Surrogate-model predictions

crystal & method & remark & interfacial work of separation [J m⁻²] \\
\hline
tetragonal Mo5Si3(101) grown on tetragonal TiH2(101) & ML-estimated r²SCAN+rVV10 & - & 2.9 \\
tetragonal TiAl(001) grown on fcc Pb(111) & ML-estimated r²SCAN+rVV10 & - & 2.6 \\
R-3 BaSnF6(01-12) on Cmcm SnSe(111) & ML-estimated r²SCAN+rVV10 & - & 0.3 \\
L21 Co2FeAl(110) grown on trigonal CaCd2Sb2(0001) & ML-estimated r²SCAN+rVV10 & this method failed a lab check: work of separation & 1.7 \\
β-Ta2N(0001) grown on rhombohedral Bi(01-15) & ML-estimated r²SCAN+rVV10 & - & 2.4 \\
hexagonal AlB2(0001) grown on antiperovskite Sr3BiN(110) & ML-estimated r²SCAN+rVV10 & this method failed a lab check: work of separation & 1.3 \\
I41/amd Sn(110) on Pnma BaCu2S2(001) & ML-estimated r²SCAN+rVV10 & this method failed a lab check: work of separation & 1.2 \\
C40 TaGe2(0001) grown on antifluorite Mg2Si(110) & ML-estimated r²SCAN+rVV10 & this method failed a lab check: work of separation & 1.9 \\
Ti(0001) deposited on Ti-terminated Ti2SnC(0001) & ML-estimated r²SCAN+rVV10 & this method has passed no lab check, and failed one on pairs that react & 4.4 \\
cubic V3Ge(110) grown on tetragonal TaO2(110) & ML-estimated r²SCAN+rVV10 & - & 3.3 \\
P4/mmm NbIr(101) on Fm-3m RbBr(100) & ML-estimated r²SCAN+rVV10 & this method failed a lab check: work of separation & 0.7 \\
tetragonal HfO2(101) grown on enargite Cu3AsS4(010) & ML-estimated r²SCAN+rVV10 & - & 0.8 \\
α-Pt2Si(100) grown on tetragonal TaO2(101) & ML-estimated r²SCAN+rVV10 & - & 2.1 \\
Fm-3m YH2(110) on P4/nmm CaHCl(001) & ML-estimated r²SCAN+rVV10 & this method failed a lab check: work of separation & 0.5 \\
cubic SrZrO3(110) grown on orthorhombic FeSe2(101) & ML-estimated r²SCAN+rVV10 & - & 0.7 \\
hexagonal NdGa2(0001) grown on CsCl-type PrCd(111) & ML-estimated r²SCAN+rVV10 & - & 2.3 \\
P63/mmc Ru(10-11) on P6/mmm HfB2(10-11) & ML-estimated r²SCAN+rVV10 & - & 5 \\
cubic RuAl(110) grown on trigonal Ni2In3(0001) & ML-estimated r²SCAN+rVV10 & - & 2.6 \\
SnSe(100) (Pnma) grown on trigonal Ge2As2Te5(0001) & ML-estimated r²SCAN+rVV10 & - & 0.3 \\
P63mc MoN(10-10) on Pa-3 PtP2(100) & ML-estimated r²SCAN+rVV10 & this method failed a lab check: work of separation & 2.8 \\
AlB2-type ThNi2(0001) grown on cubic CsPbF3(100) & ML-estimated r²SCAN+rVV10 & this method failed a lab check: work of separation & 1.9 \\
hexagonal Ru(0001) grown on tetragonal Ir3Si(110) & ML-estimated r²SCAN+rVV10 & - & 5.5 \\
rhombohedral Ni3S2(10-11) grown on cubic Cu3TaS4(100) & ML-estimated r²SCAN+rVV10 & this method failed a lab check: work of separation & 1.1 \\
I4/mcm Mo2B(101) on Cmmm Ta5B6(010) & ML-estimated r²SCAN+rVV10 & - & 5.9 \\
tetragonal ZrH2(101) grown on hexagonal ZnO(11-20) & ML-estimated r²SCAN+rVV10 & this method failed a lab check: work of separation & 1.7 \\
hexagonal SrAg5(0001) grown on rhombohedral MoS2(0001) & ML-estimated r²SCAN+rVV10 & this method failed a lab check: work of separation & 0.9 \\
Cmcm ScSi(001) on Cmc21 Bi2SiO5(100) & ML-estimated r²SCAN+rVV10 & this method failed a lab check: work of separation & 2.6 \\
hexagonal CdSe(10-10) grown on cubic PbS(100) & ML-estimated r²SCAN+rVV10 & - & 0.4 \\
fcc Pt(100) grown on tetragonal NbAs(103) & ML-estimated r²SCAN+rVV10 & - & 3.6 \\
Cmcm TaB(001) on P4/mmm Sr2Nb5O9(001) & ML-estimated r²SCAN+rVV10 & - & 2.7 \\
C49 ZrSi2(001) grown on tetragonal MoO2(101) & ML-estimated r²SCAN+rVV10 & - & 2.5 \\
cubic YPd3(111) grown on CrB-type NiB(010) & ML-estimated r²SCAN+rVV10 & - & 2.9 \\